Crystal; Space group; System; Theory; Ionisation energy [eV]
GaSc3O6; Cmc21, No. 36; (010) facet, from the bulk band edges; ML-r2SCAN meta-GGA; 7.66